Surrogate-model predictions

[surrogate r2SCAN+rVV10] TiGa3(001)/Cu(100): work per unit area to separate the interface into two free surfaces = 2.95 J/m^2
[surrogate r2SCAN+rVV10] NiSb2(010)/NbRh3(100): work per unit area to separate the interface into two free surfaces = 3.01 J/m^2
[surrogate r2SCAN+rVV10] LaSb(100)/Ni3S2(10-11): work per unit area to separate the interface into two free surfaces = 1.2 J/m^2
[surrogate r2SCAN+rVV10] ZnF2(110)/BAs(110): work per unit area to separate the interface into two free surfaces = 0.65 J/m^2
[surrogate r2SCAN+rVV10] Rh(001) on Ti2N(101) (anti-rutile structure) (remark: this method has passed no lab check, and failed one on pairs that react): reversible work per unit area to separate the interface into two free surfaces = 4.56 J/m^2
[surrogate r2SCAN+rVV10] Pd2Si(0001)/AlN(0001)A (remark: this method failed a lab check: work of separation): work per unit area to separate the interface into two free surfaces = 2.53 J/m^2
[surrogate r2SCAN+rVV10] Pm-3m FeRh(110) on P4/nmm TaMoN(001): work per unit area to separate the interface into two free surfaces = 2.2 J/m^2
[surrogate r2SCAN+rVV10] P6/mmm YbSi2(10-11) on Cmcm Y3Ge4(001): work per unit area to separate the interface into two free surfaces = 2.1 J/m^2
[surrogate r2SCAN+rVV10] Pt5Se4(001)/SiC2N4(110) (remark: this method failed a lab check: work of separation): work per unit area to separate the interface into two free surfaces = 0.32 J/m^2
[surrogate r2SCAN+rVV10] Os(0001) on Ta2O5(111) (B-type pentoxide structure) (remark: this method failed a lab check: a work of adhesion's change between two substrates): reversible work per unit area to separate the interface into two free surfaces = 1.53 J/m^2
[surrogate r2SCAN+rVV10] Fe(100)/KNbO3(100) (remark: this method failed a lab check: work of separation): work per unit area to separate the interface into two free surfaces = 0.04 J/m^2
[surrogate r2SCAN+rVV10] ZnSe2(110)/Zn2SnO4(100) [spinel (110)]: work per unit area to separate the interface into two free surfaces = 1.21 J/m^2
[surrogate r2SCAN+rVV10] P4/nmm HfSiS(001) on Fm-3m NaBr(100) (remark: this method failed a lab check: work of separation): work per unit area to separate the interface into two free surfaces = 0.22 J/m^2
[surrogate r2SCAN+rVV10] NdCd(110)/Ru2Si(001): work per unit area to separate the interface into two free surfaces = 3.49 J/m^2
[surrogate r2SCAN+rVV10] Li(110)/Ti3Ge(101): work per unit area to separate the interface into two free surfaces = 1.83 J/m^2
[surrogate r2SCAN+rVV10] Cu(100)/Rh(110): work per unit area to separate the interface into two free surfaces = 3.71 J/m^2